Within ML-r²SCAN+rVV10, a perovskite Ti3AlC(100)/tetragonal CuAlS2(101) stack, coincidence cell 2 (remark: this method failed a lab check) is found to have an interface separation energy of 1.86 J m⁻². Within ML-r²SCAN+rVV10, a hexagonal Cd(0001)/monoclinic HfZrO4(001) [ferroelectric hafnia (100)] stack (remark: this method failed a lab check) is found to have an interface separation energy of 0.51 J m⁻². an orthorhombic CaB2O4(001)/tetragonal InGaSb2(112) [zincblende (110)] stack was studied in ML-r²SCAN+rVV10 (remark: this method failed a lab check), where its interface separation energy equals 0.29 J m⁻². a fcc Al(100)/cubic AgSbF6(100) stack was studied in ML-r²SCAN+rVV10 (remark: this method failed a lab check), where its interface separation energy equals 1.69 J m⁻².